Estimates only: a machine-learned model predicted what each named method would give, and no value below is a calculation or measurement. Some random noise has been added.

Here the binding energy (positive if they attract) (between neutral defects) for a Pt interstitial defect next to a Cd-on-Sc substitution (Pt_i–Cd_Sc) in cubic scandia (#206) is given by surrogate HSE06 as 4.4 eV.
The surrogate HSE06 data give the binding energy (positive if they attract) (between neutral defects) for a pair made of a substitutional As impurity at the B site and Ag in an interstitial position (As_{B}–Ag_{i}) in zincblende BN as 1.4 eV.
For the binding energy (positive if they attract) (between neutral defects) of a N interstitial neighboring a vanadium interstitial in zinc-blende SiGe (No. 216, long-range-ordered alloy), surrogate HSE06 yields 2.1 eV.
As for the molybdenum–silver complex (Mo_Ti–Ag_i) in rutile titania, the pairing energy (> 0 is attractive) for neutral defects with surrogate HSE06 comes out at 2.11 eV.
For Hf-terminated aluminium diboride-type HfB$_{2}$(0001) coated with Ru(0001), with C at 13.5 atoms per nm² at the boundary (remark: not checked against measurements), the work of separation (relaxed separated slabs minus the joined interface, per unit area, with the impurity on its preferred side) at the surrogate r2SCAN level of theory is about 3.7 J m-2.
The impurity-modified work of separation that surrogate r2SCAN+rVV10 assigns to a film of Ru(0001) on B-terminated aluminium diboride-type NbB$_{2}$(0001) with 1.0e15 N atoms per square centimetre at the interface (remark: this method has passed no lab check, and failed one on pairs that react) is about 2.5 J m-2.
In the surrogate HSE06 description of a complex of Si incorporated on the Cu sublattice and an O vacancy in cuprite Cu₂O, the binding energy (positive if they attract) (between neutral defects) is 0.6 eV.
With surrogate HSE06, the pair binding energy for neutral defects (positive if bound) for the Te_{Si}-La_{Si} associate in diamond cubic Si is 1.9 eV.
The short answer is that the surrogate HSE06 binding energy (positive if they attract) (between neutral defects) for the molybdenum–nickel complex (Mo_i–Ni_i) in ZB indium phosphide is about 1.1 eV.
Note on a monovacancy with one Mg and two Se substituted in its first shell in diamond cubic Si (Fd$\bar{3}$m): total neutral-cluster binding energy with surrogate HSE06 is 7.6 eV.
Surrogate HSE06 | the Hf$_{\mathrm{i}}$–Ru$_{\mathrm{i}}$ pair in zircon (ZrSiO$_4$) | binding energy (positive if they attract) (between neutral defects) | about 1.5 eV
Using surrogate r2SCAN, we find that the energy of segregation (dopant at the optimal interface site minus dopant in the semiconductor) for the Ni$_{4}$B$_{3}$/Si(100) heterointerface hosting one Au atom in an interstitial position (remark: an idealized interface) is -3.1 eV.
The surrogate HSE06 data give the binding energy (positive if they attract) (between neutral defects) for Ag on La's site next to interstitial Ni in hexagonal La2O3 (P-3m1) as about 5.0 eV.
Next is a defect pair of a F interstitial defect and substitutional Ta on the Ti site in tetragonal strontium titanium trioxide (I4/mcm), where surrogate HSE06 puts the Eb (energy cost of separating the pair) for neutral pair from neutral constituents at 3.4 eV.
